* LiSiAs (space group I4mm): ML-DFT (r2SCAN) Fermi-level density of states 0.0413 per eV per atom
* Sc5Pd4Si (space group P4/mmm, no. 123): ML-DFT (r2SCAN) Fermi-level density of states 0.540 per eV per atom
* Ba3Tm5Cu12Sb9 (space group R-3m, no. 166): ML-DFT (r2SCAN) Fermi-level density of states 0.194 per eV per atom
* Y9ZrBe3VIn2 (space group Cm): ML-DFT (r2SCAN) Fermi-level density of states 0.645 per eV per atom
* Mg2Rh5B2As (space group P4/mbm, no. 127): ML-DFT (r2SCAN) Fermi-level density of states 0.297 per eV per atom
* Rh3In2Pt3 (space group P4/nnc): ML-DFT (r2SCAN) Fermi-level density of states 0.77 per eV per atom
* LaNi4Sb2 (space group R-3m, no. 166): ML-DFT (r2SCAN) Fermi-level density of states 0.649 per eV per atom
* Y2PtAg2 (space group C2/m, no. 12): ML-DFT (r2SCAN) Fermi-level density of states 0.545 per eV per atom
* K3ScOs2O9 (space group P-3m1, no. 164): ML-DFT (r2SCAN) Fermi-level density of states 0.275 per eV per atom
* CeAgSb2 (space group P4/nmm, no. 129): ML-r2SCAN+rVV10 Fermi-level density of states 0.503 per eV per atom
* Y3HfN4 (space group C2/m, no. 12): ML-DFT (r2SCAN) Fermi-level density of states 0.143 per eV per atom
* Ba2Pt6ZnAl (space group R-3m, no. 166): ML-DFT (r2SCAN) Fermi-level density of states 0.396 per eV per atom
* BaRuVGe2 (space group I-4m2, no. 119): ML-DFT (r2SCAN) Fermi-level density of states 0.517 per eV per atom
* Mg2Co2B (space group R3m, no. 160): ML-DFT (r2SCAN) Fermi-level density of states 0.352 per eV per atom
* Ba2B3 (space group Cmcm, no. 63): ML-DFT (r2SCAN) Fermi-level density of states 0.490 per eV per atom
* Pt2Cu2Zn7 (space group Imm2, no. 44): ML-DFT (r2SCAN) Fermi-level density of states 0.259 per eV per atom